These calculated values have been blurred a little, so none is exact.

The approximate r²SCAN number for the conduction band offset E<sub>c</sub>(Si<sub>0.5</sub>Ge<sub>0.5</sub>) − E<sub>c</sub>(Si) of the Si<sub>0.5</sub>Ge<sub>0.5</sub>-on-Si(001) heterojunction (remark: the alloy is an ordered stand-in) is 0.14 eV.
Method: approximate r²SCAN; property: conduction band offset E<sub>c</sub>(InAs) − E<sub>c</sub>(GaSb); structure: the interface of InAs grown on (001) GaSb; value: -0.71 eV.
Approximate r²SCAN predicts the conduction band offset E<sub>c</sub>(Si<sub>0.75</sub>Ge<sub>0.25</sub>) − E<sub>c</sub>(Si) for the Si<sub>0.75</sub>Ge<sub>0.25</sub>-on-Si(001) heterojunction (remark: the alloy is an ordered stand-in) to be -0.05 eV.
The approximate r²SCAN number for the conduction band offset E<sub>c</sub>(In<sub>0.5</sub>Ga<sub>0.5</sub>As) − E<sub>c</sub>(InP) of the interface of In0.5Ga0.5As on InP(001) is -0.37 eV.
Question: For the interface of In0.5Al0.5As on InP(001), what is the conduction band offset E<sub>c</sub>(In<sub>0.5</sub>Al<sub>0.5</sub>As) − E<sub>c</sub>(InP) in approximate r²SCAN? Answer: about 0.24 eV.
Turning to the Ge/Si(111) heterojunction, the approximate r²SCAN conduction band offset E<sub>c</sub>(Ge) − E<sub>c</sub>(Si) amounts to about 0.19 eV.
With the approximate r²SCAN functional, the conduction band offset E<sub>c</sub>(Si<sub>0.5</sub>Ge<sub>0.5</sub>) − E<sub>c</sub>(Ge) for the Si<sub>0.5</sub>Ge<sub>0.5</sub>-on-Ge(001) heterojunction (remark: the alloy is an ordered stand-in) works out to -0.1 eV.
Approximate HSE06 conduction band offset E<sub>c</sub>(Si<sub>0.75</sub>Ge<sub>0.25</sub>) − E<sub>c</sub>(Si) for the Si<sub>0.75</sub>Ge<sub>0.25</sub>-on-Si(110) heterojunction (remark: the alloy is an ordered stand-in): about 0.0 eV.
Using approximate HSE06, we find that the conduction band offset E<sub>c</sub>(AlN) − E<sub>c</sub>(GaN) for the interface of AlN grown on (0001) GaN is about 1.65 eV.
The approximate HSE06 number for the conduction band offset E<sub>c</sub>(In<sub>0.25</sub>Ga<sub>0.75</sub>N) − E<sub>c</sub>(GaN) of the interface of In0.25Ga0.75N on GaN(0001) is about -0.57 eV.
With exchange and correlation described by approximate HSE06, the conduction band offset E<sub>c</sub>(Ge) − E<sub>c</sub>(Si) for the Ge/Si(111) heterojunction is 0.54 eV.
Within the approximate r²SCAN approximation, the conduction band offset E<sub>c</sub>(In<sub>0.5</sub>Al<sub>0.5</sub>As) − E<sub>c</sub>(InP) for the interface of In0.5Al0.5As on InP(001) takes the value 0.35 eV.
